Estimates, from a fitted model

# ML-estimated elastic stiffness constant C11 [gigapascals]; ML-estimated compression modulus [GPa]
BaF3K, 77 40.1
hexagonal CuO3Y (P63cm), 187 144
Bi2O11Pd2Si2, 207 124
F7InK4, 63 33.5
AlKSe2, 41.9 21.9
CdF3Li, 129 69
Cl3NaZn, 31.3 18.0
Pr0.98Tb0.02, 49.5 29.6
ZrBe2, 246 120
CsF11Mn2Ni, 55 22.1
CeRe4Sb12, 174 101
cubic Mn0.31Fe0.69 (Fm-3m), 181 134
Zr3Si, 198 115
CaCo5, 166 116
IrZn2, 222 142
Eu4Pt0.05Cu0.95, 28.3 16.1
Ge3MgMn2Tm2, 160 90
CoNbTi, 266 179
hexagonal Er0.25Y0.75 (P63/mmc), 76 41.3
Cl19Mg3Nb2Rb3, 23.8 13.9
AuSc2, 123 94
B8Nb3, 557 260
Al0.55Sc0.45N, 313 171
Co0.94Zn0.06, 257 180